Neural-network predictions for real and hypothetical materials

We ran ML-r²SCAN on AcGaS₃ (Pbcm) (at T = 300 K) and found that its off-diagonal contribution to lattice thermal conductivity in percent is 10.1.
When CaMnSnGeO₇ (C2) (at T = 300 K) is calculated with ML-r²SCAN, the off-diagonal contribution to lattice thermal conductivity in percent is 7.2.
We ran ML-r²SCAN on Rb₂Al₂O(PO₄)₂ (P1̄) (at T = 300 K) and found that its off-diagonal contribution to lattice thermal conductivity in percent is 32.5.
When Ge(PuO3)2 (P21/c) (at 300 K) is calculated with ML-r²SCAN, the off-diagonal contribution to lattice thermal conductivity in percent is 8.6.
When HgMgTe2 (Pmc21) (at 300 K) is calculated with ML-r²SCAN, the off-diagonal contribution to lattice thermal conductivity in percent is 8.8.
When MnGaTeO₆ (C2/c) (at T = 300 K) is calculated with ML-r2SCAN+U, the off-diagonal contribution to lattice thermal conductivity in percent is 4.4.
We ran ML-r²SCAN on Ga₂(CN₂)₃ (R3̄c) (at T = 300 K) and found that its off-diagonal contribution to lattice thermal conductivity in percent is 9.0.
When ZnGeAsP (I2₁2₁2₁) (at T = 300 K) is calculated with ML-r2SCAN+rVV10, the off-diagonal contribution to lattice thermal conductivity in percent is 0.4.